Rh8Mo3TaSe16 (space group C2/m) / ML-r²SCAN / maximum spin moment within an atomic sphere: 0.8 μB
Ac3UGe2Sb6Au8 (space group I4122) / ML-r²SCAN / maximum spin moment within an atomic sphere: 2.6 μB
C10Li8CoN6O4P2 (space group P-1) / ML-r2SCAN+rVV10 / maximum spin moment within an atomic sphere: 2.0 μB
Ba3NpP4 (space group Pmn21) / ML-r²SCAN / maximum spin moment within an atomic sphere: 2.0 μB
Ga8VEr2 (space group P4/mmm) / ML-r²SCAN (remark: 4f moments left out) / maximum spin moment within an atomic sphere: 1.4 μB
PtFeRu6 (space group Pm-3) / ML-r²SCAN / maximum spin moment within an atomic sphere: 3.1 μB
ZrCrBa2F6 (space group I4/mmm) / ML-r2SCAN+U / maximum spin moment within an atomic sphere: 3.1 μB
IrMoMgGe2 (space group I-4m2) / ML-r²SCAN / maximum spin moment within an atomic sphere: 0.7 μB